Estimated by a model fitted to DFT

## ScAs(100) [Fm-3m]/Sb2S3(100) [Pnma] junction
estimated r2SCAN+rVV10 results
remark: this method failed a lab check: work of separation
interfacial work of separation: 0.52 J/m^2

## TiTe2(0001) [P-3m1]/GaP(111)A [F-43m] junction
estimated r2SCAN+rVV10 results
remark: this method failed a lab check: work of separation
interfacial work of separation: 0.5 J/m^2

## VN(100) [Fm-3m]/SrSnO3(010) [Pnma] junction
estimated r2SCAN+rVV10 results
remark: this method failed a lab check: work of separation
interfacial work of separation: 2.29 J/m^2

## Cr3Si(110) [Pm-3n]/AgAlTe2(110) [I-42d] junction
estimated r2SCAN+rVV10 results
remark: this method failed a lab check: work of separation
interfacial work of separation: 3.03 J/m^2

## P6/mmm ZrB2(0001) on Fm-3m Li3Sb(100)
estimated r2SCAN+rVV10 results
remark: this method failed a lab check: work of separation
interfacial work of separation: 1.8 J/m^2

## TaIr3(110) [Pm-3m]/CuMnAs(001) [P4/nmm] junction
estimated r2SCAN+rVV10 results
interfacial work of separation: 4.36 J/m^2

## P4/mcc NbTe4(111) on Fddd TiSi2(001)
estimated r2SCAN+rVV10 results
interfacial work of separation: 1.47 J/m^2

## I4/mmm In(101) on P63/mmc Tc(10-11)
estimated r2SCAN+rVV10 results
interfacial work of separation: 2.97 J/m^2

## CdS(0001)A [P6_3mc]/Ge(111) [Fd-3m] junction
estimated r2SCAN+rVV10 results
interfacial work of separation: 1.13 J/m^2

## Al2SiO5(001) (andalusite structure)–Sc(0001) interface
estimated r2SCAN+rVV10 results
remark: this method failed a lab check: a work of adhesion's change between two substrates
interfacial work of separation: 2.34 J/m^2

## Sn-terminated SrSnO3(010) (orthorhombic perovskite structure)–Ru(0001) interface
estimated r2SCAN+rVV10 results
remark: this method failed a lab check: a work of adhesion's change between two substrates
interfacial work of separation: 2.29 J/m^2

## Pt3Si(110) [C2/m]/ThN(111) [Fm-3m] junction
estimated r2SCAN+rVV10 results
interfacial work of separation: 4.57 J/m^2

## Na(100) [Im-3m]/NbGa3(112) [I4/mmm] junction
estimated r2SCAN+rVV10 results
interfacial work of separation: 1.09 J/m^2

## LaGa2(0001) [P6/mmm]/AcH2(111) [Fm-3m] junction
estimated r2SCAN+rVV10 results
interfacial work of separation: 2.15 J/m^2

## TbMg(100) [Pm-3m]/Nb3Si(100) [P4_2/n] junction
estimated r2SCAN+rVV10 results
interfacial work of separation: 3.08 J/m^2

## Lu(0001) [P6_3/mmc]/CuAlTe2(103) [I-42d] junction
estimated r2SCAN+rVV10 results
remark: this method failed a lab check: work of separation
interfacial work of separation: 2.15 J/m^2

## Fm-3m Al(100) on R-3m GaGeTe(0001)
estimated r2SCAN+rVV10 results
remark: this method failed a lab check: work of separation
interfacial work of separation: 0.26 J/m^2

## HfSiO4(101) (zircon structure)–CuAu(101) interface
estimated r2SCAN+rVV10 results
remark: this method failed a lab check: a work of adhesion's change between two substrates
interfacial work of separation: 0.99 J/m^2

## PdCoO2(01-15) [R-3m]/Hf(0001) [P6_3/mmc] junction
estimated r2SCAN+rVV10 results
interfacial work of separation: 4.97 J/m^2

## KF(100) [Fm-3m]/BeS(110) [F-43m] junction
estimated r2SCAN+rVV10 results
interfacial work of separation: 0.26 J/m^2

## NbAs(101) [I4_1md]/LaPd3(111) [Pm-3m] junction
estimated r2SCAN+rVV10 results
interfacial work of separation: 2.19 J/m^2

## Cr2AlC(0001) [P6_3/mmc]/Li(110) [Im-3m] junction
estimated r2SCAN+rVV10 results
interfacial work of separation: 2.19 J/m^2

## Ta(100) [Im-3m]/Lu2O3(100) [Ia-3] junction
estimated r2SCAN+rVV10 results
remark: this method failed a lab check: work of separation
interfacial work of separation: 1.57 J/m^2

## TbAs(100) [Fm-3m]/W2B(211) [I4/mcm] junction
estimated r2SCAN+rVV10 results
interfacial work of separation: 2.56 J/m^2